Estimates, from a fitted model

Each compound, then its ML-estimated Debye temperature [K]
HfP1.8S0.2: 410
CdGaSn: 170
CrLu2O6: 360
ClSc: 310
BiZr2: 200
Bi2Br2F4PdSe4W4: 170
Ta3Be7: 520
YPd: 240
Cs0.15K0.15TaS2: 210
GeLuMn [P6_3mc, no. 186]: 300
Ca1.2Ba0.8CuO3: 430
Rh2SZr4: 220
CaSi9Ni2: 530
Pb0.7Sn0.3Se0.7O0.3 [Fm-3m, no. 225]: 180
LiCo0.8Ni1.2Se2 [I4/mmm]: 230
Be3GdN3: 720
Si7P3: 530
AgAsNi: 230
C0.9Zr0.1: 800
AlDy3FeS7: 290
BiHfSe: 210
Ni0.54Co0.54Ge: 400
Ta0.9Ru1.1: 300
Si0.25Al0.75: 430